Surrogate-model predictions

Pbam Ru5Si3(110) on Im-3m W(110) was studied in surrogate r2SCAN+rVV10, where its ideal work of separation (W_sep) equals 5.13 J m-2.
Pnma TiB(101) on P-3m1 Pr2O2Se(01-11) was studied in surrogate r2SCAN+rVV10 (remark: this method failed a lab check: work of separation), where its ideal work of separation (W_sep) equals 2.07 J m-2.
the Pnma Ca3SiO(110)/Fd-3m silicon(111) interface was studied in surrogate r2SCAN+rVV10, where its ideal work of separation (W_sep) equals 2.08 J m-2.
the R3m nickel(II) sulfide (11-20)/P4/nmm AgLaOS(001) interface was studied in surrogate r2SCAN+rVV10 (remark: this method failed a lab check: work of separation), where its ideal work of separation (W_sep) equals 1.03 J m-2.
the P63mc magnesium telluride (11-20)/C2/c lanthanum niobate (010) interface was studied in surrogate r2SCAN+rVV10, where its ideal work of separation (W_sep) equals 0.83 J m-2.
the R-3m Ti5Al2C3(0001)/Fm-3m Co2MnAl(111) interface was studied in surrogate r2SCAN+rVV10, where its ideal work of separation (W_sep) equals 4.85 J m-2.
the P-3m1 platinum diselenide (0001)/P4/mmm TaRu(111) interface was studied in surrogate r2SCAN+rVV10, where its ideal work of separation (W_sep) equals 2.04 J m-2.
the F-43m cadmium telluride (110)/R-3m RbDyO2(10-11) interface was studied in surrogate r2SCAN+rVV10, where its ideal work of separation (W_sep) equals 0.7 J m-2.
the P42/n Zr3Si(110)/Fm-3m copper(110) interface was studied in surrogate r2SCAN+rVV10, where its ideal work of separation (W_sep) equals 3.51 J m-2.
the Cmcm Hf3AlN(010)/Cmcm scandium monogermanide (111) interface was studied in surrogate r2SCAN+rVV10, where its ideal work of separation (W_sep) equals 3.02 J m-2.
Within surrogate r2SCAN+rVV10, the P6/mmm YCo5(0001)/P4/nmm zirconium silicon sulfide (001) interface is found to have an ideal work of separation (W_sep) of 2.11 J m-2.
Within surrogate r2SCAN+rVV10, the P63/mmc ruthenium(0001)/Fm-3m lithium sulfide (111) interface (remark: this method failed a lab check: work of separation) is found to have an ideal work of separation (W_sep) of 0.92 J m-2.
the P21/m zirconium tritelluride (10-1)/Fm-3m mercury polonide (110) interface was studied in surrogate r2SCAN+rVV10, where its ideal work of separation (W_sep) equals 0.71 J m-2.
Within surrogate r2SCAN+rVV10, the Fd-3m LaMg2(110)/R-3m KSmS2(10-14) interface (remark: this method failed a lab check: work of separation) is found to have an ideal work of separation (W_sep) of 1.05 J m-2.
Within surrogate r2SCAN+rVV10, the Fm-3m gold(100)/P6422 tantalum disilicide (0001) interface is found to have an ideal work of separation (W_sep) of 2.94 J m-2.
the Pm-3m MgPd(110)/Pm-3m LaZn(111) interface was studied in surrogate r2SCAN+rVV10, where its ideal work of separation (W_sep) equals 2.13 J m-2.